CsLi3Y2S5 in P21 / ML-HSE06 hybrid DFT / clamped-ion dielectric permittivity ε(∞): 4.43
Hf in P63/mmc, dilute Nb solute / ML-r2SCAN meta-GGA / heat of solution with respect to the pure elemental solute: 0.64 eV
KScTe2 in R-3m / ML-r2SCAN+rVV10 and PBEsol / static ε_r: 14.7
melt-quenched amorphous silicon niobium scandium oxide (Nb/(Si+Nb+Sc) = 0.2, Sc/(Si+Nb+Sc) = 0.1) / ML-r2SCAN meta-GGA (remark: a learned potential made the glass) / static relative permittivity ε_r: 6.32
In2O2(CN2) in P-3m1 / ML-r2SCAN meta-GGA / static ε_r: 10.0
melt-quenched amorphous SiLaScON (24.2 at.% Si, 12.1 at.% La, 2.7 at.% Sc, 42.1 at.% O and 18.9 at.% N) / an ML model of a learned potential / mass density ρ_m: 4.13 g/cm3
SiTeS4 in Pbca / ML-r2SCAN+rVV10 / ΔE_f: -0.32 eV atom⁻¹
tetragonal MoO2(100) deposited on tetragonal AgGaS2(110) / ML-r2SCAN+rVV10 with HSE06 band edges (remark: this method failed a lab check) / n-type Schottky barrier height: 1.34 eV
Sr4S3Si in Pmm2 / ML-r2SCAN meta-GGA / plasma energy ħω_p: 1.41 eV
cubic RbCl(100) on WC-type MoP(10-10) / ML-r2SCAN+rVV10 (remark: this method failed a lab check) / W_sep: 0.26 J m-2
melt-quenched amorphous Se-Sb-Si-Ge (5 at.% Sb, 5 at.% Si and 3 at.% Ge, balance Se) / an ML model of a learned potential / mass density ρ_m: 4.07 g/cm3
UAu2Al2 in I4/mmm / ML-DFT (PBEsol) / intrinsic resistivity at 300 K: 43.1 μΩ-cm
melt-quenched amorphous zirconium hafnium barium oxide (Hf/(Zr+Hf+Ba) = 0.2, Ba/(Zr+Hf+Ba) = 0.14) / ML-r2SCAN meta-GGA (remark: a learned potential made the glass) / static relative permittivity ε_r: 20.6
LiAsN2 in I-42d / ML-HSE06 hybrid DFT / clamped-ion dielectric permittivity ε(∞): 4.39
orthorhombic AuSn4(001) deposited on monoclinic Li3TaO4(010) / ML-r2SCAN+rVV10 with HSE06 band edges (remark: this method failed a lab check) / n-type Schottky barrier height: 2.17 eV
cubic NdB6(111) on tetragonal Zr3GeO8(001) / ML-r2SCAN+rVV10 (remark: this method failed a lab check) / W_sep: 1.31 J m-2
amorphous Hf0.5Sc0.5O1.5N0.17 on 4H-SiC / ML-r2SCAN with hybrid band edges (remark: a learned potential made the glass; this method failed a lab check) / conduction band offset ΔE_c (positive if lower in the semiconductor): 0.49 eV
interface of Hg0.25Zn0.6875Cd0.0625S0.5Se0.5 with InAs (substrate: InP(001)) / ML-HSE06 + spin-orbit coupling (remark: this method failed a lab check) / conduction band offset ΔE_c (positive if lower in the first layer): -0.34 eV
melt-quenched amorphous silicon aluminum yttrium boron oxide (Al/(Si+Al+Y+B) = 0.28, Y/(Si+Al+Y+B) = 0.25, B/(Si+Al+Y+B) = 0.08) / ML-r2SCAN meta-GGA (remark: a learned potential made the glass) / static relative permittivity ε_r: 8.3
monolayer Sb2Te3 on As(0001) / ML-r2SCAN+rVV10 / work per unit area to rigidly separate the interface: 0.29 J m-2
Ni4CuBe8 in P-62m / ML-r2SCAN meta-GGA / ΔE_f: -0.27 eV atom⁻¹
Cu3Au(111)/HfGeO4(112) (scheelite type) / ML-r2SCAN+rVV10 (remark: this method failed a lab check) / W_sep: 1.47 J m-2
Hf4GaSiC2 in P-6m2 / ML-DFT (PBEsol) / intrinsic resistivity at 300 K: 20.1 μΩ-cm
crystalline Pd electrode on amorphous Al2O3 / ML-r2SCAN meta-GGA (remark: a learned potential made the glass; this method failed a lab check) / gate electrode EWF: 5.33 eV
monolayer GeS on Co(0001) / ML-r2SCAN+rVV10 with HSE06 band edges (remark: this method failed a lab check) / n-type Schottky barrier height: 1.02 eV
AgBiW2O8 in C2/m, N on O's site / an ML model of the study of a defect (r2SCAN, against HSE06's band edges, with one trapped carrier's self-interaction removed) (remark: further charges may be stable) / defect formation energy (DFE) with E_F at the center of the band gap, under defect-favoring growth conditions: 3.34 eV
C2/m BiSe2(100) on Ibam Ba2ZnSb2(010) / ML-r2SCAN+rVV10 (remark: this method failed a lab check) / W_sep: 0.90 J m-2
SmZr6Bi3C5 in Cmcm / ML-DFT (PBEsol) / intrinsic resistivity at 300 K: 26.0 μΩ-cm
CaRhPdSn in Cmcm / ML-r2SCAN meta-GGA / bulk modulus B_0: 98 GPa
tetragonal YSi2(001) on orthorhombic CsPbBr3(010) / ML-r2SCAN+rVV10 (remark: this method failed a lab check) / W_sep: 0.53 J m-2
Ba6BiSe2Cl3 in C2/m / ML-HSE06 hybrid DFT / estimated E_gap: 0.00 eV
Rb3Hf6Ti9N20 in R-3m, Hf–Ti exchange defect, charge: 0 / ML-r2SCAN meta-GGA / antisite pair formation energy (nearby sites): -0.38 eV